ML-r2SCAN+rVV10 gives the (11-4) NaLiNb<sub>2</sub>Te<sub>4</sub> surface [C2/m] a VBM depth below vacuum of 4.24 eV.
ML-r2SCAN+rVV10 gives Al3Sc(111) on NiSi2(110) (fluorite structure) (remark: this method failed a lab check) an interface separation energy of 2.37 J/m2.
ML-r2SCAN+U predicts that NaCoCrF<sub>6</sub> [P-31c] has an effective hole mass of 34 m_0.
ML-HSE06 predicts that interstitial O in SrCa2NbMo4O16 [C2] (remark: further charges may be stable) has a charge-state transition level (0/+) referenced to the VBM of 0.59 eV.
ML-r2SCAN predicts that Ca<sub>2</sub>LaNbO<sub>6</sub> [Fm-3m] (absolute temperature 300 K) has a lattice contribution to thermal conductivity in the isotopically pure limit of 2.20 W/m-K.
ML-r2SCAN+rVV10 gives Zr<sub>6</sub>H<sub>17</sub>N<sub>7</sub>O<sub>9</sub> [P2<sub>1</sub>/c] an effective hole mass of 4.9 m_0.
ML-HSE06 predicts that the (001) HfGeO<sub>3</sub> surface [P4<sub>2</sub>/nmc] (from the bulk band edges) has a VBM depth below vacuum of 5.97 eV.
ML-r2SCAN+U gives a (001)-oriented surface of MnC2O4 [P21/c] a surface energy σ of 0.30 J/m2.